Properties predicted by machine learning for materials that may not exist (not simulated directly).

ML-r2SCAN run on YMg6Ag2 (P1) finished: interband part of Im ε(ω) at a photon energy of 2 eV = 16.2
ML-r2SCAN+U run on VPtRhO6 (P-31c) finished: magnetization = 0.054 T
ML-r2SCAN+rVV10 run on Sn5Tl6I6F10 (C2/m) finished: vibrational Helmholtz energy A_vib at 50 K = 21.3 meV per atom
ML-r2SCAN+U run on Ba2Se2VF12 (P-1) finished: transverse elastic wave velocity vt = 1.88 km/s
ML-rev-vdW-DF2 run on Sn2MnSe6 (P-31m) finished: max. atomic moment = 3.17 μB
ML-r2SCAN+rVV10 run on cubic Laves phase PrMg2(111)/hexagonal Ba4Ta2O9(0001) interface finished: shortest interfacial contact distance = 2.14 angstrom
ML-r2SCAN+rVV10 run on AuPbF (Cmcm) finished: interband part of Im ε(ω) at a photon energy of 2 eV = 5.65
ML-r2SCAN run on Ag7CrTa7Mg7 (I4mm) finished: interband part of Im ε(ω) at a photon energy of 1.5 eV = 29.9